AgZnAuSiS4 (I-4, tetragonal), (100) facet, from the bulk band edges / ML-hybrid DFT (HSE06) / electron affinity: 4.40 eV
AgGeNbO5 (C2/c, monoclinic), (001) facet, from the bulk band edges / ML-hybrid DFT (HSE06) / electron affinity: 4.52 eV
K4SnTe2Se2 (Pnma), (100) surface, from the bulk band edges / ML-hybrid DFT (HSE06) / electron affinity: 2.21 eV
Ag3InAl2Se6 (I-4, tetragonal), (103) facet, from the bulk band edges / ML-hybrid DFT (HSE06) / electron affinity: 4.44 eV
NdAg(SeO4)2 (P-1), (001) surface, from the bulk band edges / ML-DFT (r2SCAN) (remark: 4f levels left out) / electron affinity: 4.64 eV
BeAlAsTe (P63mc, hexagonal), (0001) facet, from the bulk band edges / ML-r2SCAN+rVV10 / electron affinity: 3.67 eV
Tl3VO7 (P-1, triclinic), (001) facet, from the bulk band edges / ML-DFT (r2SCAN) / electron affinity: 5.97 eV
Fr2GeF6 (P-3m1, trigonal), (10-10) facet, from the bulk band edges / ML-hybrid DFT (HSE06) / electron affinity: 0.41 eV
Cd4Ag3Hg2Rh3S12 (I-4, tetragonal), (102) facet, from the bulk band edges / ML-DFT (r2SCAN) / electron affinity: 5.14 eV
Cd2Ru7O18 (P-1, triclinic), (010) facet, from the bulk band edges / ML-DFT (r2SCAN) / electron affinity: 5.78 eV
NaLuP2S6 (P-1, triclinic), (01-1) facet, from the bulk band edges / ML-hybrid DFT (HSE06) / electron affinity: 3.06 eV
spinel ZnY2Se4, (100) facet, from the bulk band edges / ML-DFT (r2SCAN) / electron affinity: 5.07 eV
KNb3O8 (Cmcm), (010) surface, from the bulk band edges / ML-DFT (r2SCAN) / electron affinity: 2.93 eV
RuOF2 (Immm, orthorhombic), (001) facet, from the bulk band edges / ML-r2SCAN+rVV10 / electron affinity: 6.10 eV
MgNb2O6 (Pbcn, orthorhombic), (100) facet, from the bulk band edges / ML-hybrid DFT (HSE06) / electron affinity: 1.51 eV
PrPO4 (I41/amd, tetragonal), (110) facet, from the bulk band edges / ML-hybrid DFT (HSE06) (remark: 4f levels left out) / electron affinity: 1.15 eV
Y3ScO6 (R-3, rhombohedral), (11-20) facet, from the bulk band edges / ML-hybrid DFT (HSE06) / electron affinity: -0.37 eV
Ca3MgSi2O8 (Pmc21), (010) surface, from the bulk band edges / ML-DFT (r2SCAN) / electron affinity: 0.63 eV
MgB2S4O16 (C2/c, monoclinic), (31-1) facet, from the bulk band edges / ML-hybrid DFT (HSE06) / electron affinity: 2.39 eV
AcBiThO6 (Imm2, orthorhombic), (010) facet, from the bulk band edges / ML-hybrid DFT (HSE06) / electron affinity: 4.57 eV
SrTiV2O8 (P-3m1, trigonal), (10-12) facet, from the bulk band edges / ML-hybrid DFT (HSE06) / electron affinity: 4.66 eV
CaAlGeH (P3m1, trigonal), (10-10) facet, from the bulk band edges / ML-DFT (r2SCAN) / electron affinity: 2.93 eV
LaGeS3Cl (P-62c, hexagonal), (10-12) facet, from the bulk band edges / ML-hybrid DFT (HSE06) / electron affinity: 3.83 eV
cubic inverse perovskite Ca3SiO, (210) facet, from the bulk band edges / ML-DFT (r2SCAN) / electron affinity: 2.50 eV
TlBi2ScO6 (R3, rhombohedral), (01-12) facet, from the bulk band edges / ML-hybrid DFT (HSE06) / electron affinity: 2.58 eV
As2Se2S (C2/m, monoclinic), (001) facet, from the bulk band edges / ML-hybrid DFT (HSE06) / electron affinity: 4.14 eV
Tl2In2Se3O3 (Pbca, orthorhombic), (001) facet, from the bulk band edges / ML-DFT (r2SCAN) / electron affinity: 4.54 eV
Li3Ba2NbN4 (C2/c, monoclinic), (001) facet, from the bulk band edges / ML-hybrid DFT (HSE06) / electron affinity: 0.00 eV
MgZr4(PO4)6 (R-3, rhombohedral), (01-12) facet, from the bulk band edges / ML-hybrid DFT (HSE06) / electron affinity: 3.07 eV
TiW2O6 (P3m1, trigonal), (10-10) facet, from the bulk band edges / ML-DFT (r2SCAN) / electron affinity: 4.42 eV
CoPd2HfO6 (P-1), (001) surface, from the bulk band edges / ML-hybrid DFT (HSE06) / electron affinity: 4.77 eV
Sr16InGa7O28 (P32, trigonal), (02-21) facet, from the bulk band edges / ML-hybrid DFT (HSE06) / electron affinity: 1.03 eV